Crystal & Symmetry & System & Method & Remark & Result \\
\hline
Ca$_8$Ti$_2$Mn$_2$WO$_{19}$ & Pc, #7 & - & ML-r²SCAN & - & bulk elastic modulus 161 GPa \\
TiC & Fm-3m & C migration by the interstitial mechanism, path: the easiest & ML-r2SCAN on a learned potential's paths & - & migration energy barrier 0.33 eV \\
H$_{14}$C$_{16}$BrClO$_2$ & C2/c, #15 & - & ML-r2SCAN+rVV10 & - & effective mass of holes 7.9 m0 \\
(10-11) Y$_2$Rh$_3$Ge surface & R-3m, #166 & - & ML-r²SCAN & - & workfunction 3.05 eV \\
crystalline Mg$_3$LuN$_4$ on top of amorphous ZrO$_2$, with 2 interfacial O atoms per nm² & - & - & ML-r²SCAN & a learned potential made the glass & unrelaxed W$_{ad}$ 4.03 J/m2 \\
CaMnSbTe & P1 & - & ML-HSE & - & predicted band-gap energy 0.79 eV \\
tetragonal AlGaAs$_2$ (100) [zincblende (110)]/cubic ZnS (100) heterojunction & - & - & ML-r2SCAN+rVV10 with HSE06 band edges & - & valence band offset (film relative to the substrate) 1.36 eV \\
Al0.375Ga0.625Sb/InAs0.9375Sb0.0625 on InAs(110) & - & - & ML-HSE06 with spin–orbit coupling & this method failed a lab check & valence band offset (first layer relative to the second layer) 0.40 eV \\
SrTi$_x$Ge$_{1-x}$O$_3$ (x = 0.75)/AgTaO$_3$, strained to KTaO$_3$ (001) & - & - & an ML model of a dielectric-dependent hybrid with spin–orbit coupling & this method failed a lab check & valence band offset (first layer relative to the second layer) -0.32 eV \\
K$_2$Sb(SO$_4$)F$_3$ & P2$_1$2$_1$2$_1$, #19 & - & ML-r²SCAN & - & electron effective mass 4.7 m0 \\
1L ZrNCl/Cd (10-10) & - & - & ML-r2SCAN+rVV10 & - & work per unit area to rigidly separate the interface 0.29 J/m2 \\
Mg$_8$HgBi$_5$ & I-4, #82 & - & ML-r2SCAN+rVV10 & - & rigidity modulus 13.4 GPa \\
(3 1 0) Gd$_2$Y$_3$InCu$_2$Au$_4$ surface & I-43m, #217 & - & ML-BEEF-vdW, on RPBE's structures & - & adsorption energy ΔE_S calculated with the BEEF-vdW functional -2.97 eV \\
Al$_{0.75}$Ga$_{0.25}$As$_{0.5}$P$_{0.5}$/MgS$_{1-x}$Se$_x$ (x = 0.1875), strained to GaAs (110) & - & - & ML-HSE06 with spin–orbit coupling & this method failed a lab check & valence band offset (first layer relative to the second layer) 1.99 eV \\
Ni3(AsO4)2·8H2O & C2/m & - & ML-r2SCAN+U+rVV10 and HSE06 & - & optical dielectric constant 2.73 \\
film of RuAl (110) on HfSi (111) & - & - & ML-r2SCAN+rVV10 & this method failed a lab check & W$_{sep}$ 3.79 J/m2 \\